According to ML-DD-RSH-CAM, P on S's site in BaTi14Te3S2O40 (P-3) (remark: further charges may be stable) has an ε(0/+) − Ev of 1.14 eV.

According to ML-r2SCAN+rVV10 with HSE06 band edges, antimony on the tellurium site (SbTe) in monoclinic InSiTe₃ (C2/m) (remark: further charges may be stable) has an ε(0/+) − Ev of 0.29 eV.